Predictions of a model fitted to DFT for known or invented materials (not first-principles results)

Calculations on AlCr4SiSe8 [P21, #4] with ML-r²SCAN+U yield a shear modulus of elasticity of 28.0 GPa.

With ML-r2SCAN, we obtain for amorphous TeLaOx (Te:La = 75:25) (remark: a learned potential made the glass) a predicted band gap including tail states of 2.64 eV.

With ML-r2SCAN, we obtain for the (100) TlCuTiTe3 surface [P21/m, #11] a VBM depth below vacuum of 3.79 eV.

Calculations on Cu vacancy in Cu2MgSiTe2S2 [Fmm2] with ML-HSE06 (remark: further charges may be stable) yield a charge-state transition level (0/-1) referenced to the VBM of 0.05 eV.

With an ML model of the study of a defect (r²SCAN, against HSE06's band edges), we obtain for a H_i center in Mg5Cu2SiSe3S5 [P-1, #2] (remark: further charges may be stable) a defect formation enthalpy at mid-gap EF under the growth conditions most favourable to the defect of 1.74 eV.

Calculations on the (10-1) TiSnF6 surface [P2/c, #13] with ML-r²SCAN+rVV10 yield a specific surface energy of 0.28 J m⁻².

Calculations on the (001) Ta3Cu2Se4S surface [I-42m, #121] with ML-r²SCAN+D4 yield a specific surface energy of 0.28 J m⁻².

With ML-r²SCAN+rVV10, we obtain for MnPd (101) (P4/mmm) with a Mo (110) (Im-3m) overlayer (remark: this method failed a lab check) a work per unit area to separate the interface into two free surfaces of 4.11 J m⁻².

Calculations on amorphous Ga–As–S (3 at.% Ga, 55 at.% As and 42 at.% S) with ML-r²SCAN+D3 (remark: a learned potential made the glass) yield a formation energy E_f of -0.03 eV/atom.

Calculations on the Al4CO4 (010) (Cmc21)/ZnIn2Te4 (001) (I-4) interface, coincidence cell 3 with ML-r²SCAN+rVV10 with HSE06 band edges yield a valence-band edge of Al4CO4 above that of ZnIn2Te4 of -2.76 eV.

Calculations on a S_i center in MgSiO3 [Pbcn, #60] with an ML model of the study of a defect (r²SCAN, against HSE06's band edges) (remark: further charges may be stable) yield a defect formation enthalpy at mid-gap EF under the growth conditions most favourable to the defect of 4.46 eV.

Calculations on Ca3Bi3P3SeCl6O14 [P-1] with ML-r2SCAN yield a conduction-band effective mass of 2.8 m0.

Calculations on a neutral V_Mg center in Mg3Bi2 [I-42d, #122] (Mg-rich) with ML-r2SCAN yield a defect formation enthalpy ΔHf of 1.48 eV.

Calculations on ScP3O9 [C2221, #20] with ML-r2SCAN yield an electronic dielectric constant of 2.67.

Calculations on a neutral Sb vacancy in Ca2YSbO6 [P21/c] (Sb-rich) with ML-r²SCAN+rVV10 yield a defect formation enthalpy ΔHf of 12.14 eV.

With ML-r²SCAN+rVV10, we obtain for Pmmn RuB2(110) on Cc Ga2Se3(010) (remark: this method failed a lab check) a work per unit area to separate the interface into two free surfaces of 1.15 J m⁻².